Sr2CoPaO6 (C2/m) was studied in ML-r2SCAN+U, where its birefringence at 589 nm equals 0.08.